## FrNaSnSe3 in #63
ML-r²SCAN+rVV10 results
ρ: 5.00 g/cm^3

## Ba2RhZn3 in #69
ML-r²SCAN results
ρ: 5.89 g/cm^3

## RbIn(CO3)2 in #148
ML-r²SCAN results
ρ: 3.81 g/cm^3

## Ca2LaAl6 in #191
ML-r²SCAN results
ρ: 2.93 g/cm^3

## LaSb3 in #12
ML-r²SCAN results
ρ: 6.70 g/cm^3

## C4H5ErN2O7Se in #14
ML-r²SCAN+rVV10 results
ρ: 3.47 g/cm^3

## Cr3O(AsO4)3 in #11
ML-r²SCAN+U results
ρ: 4.33 g/cm^3

## Hf8P in #136
ML-r²SCAN results
ρ: 12.8 g/cm^3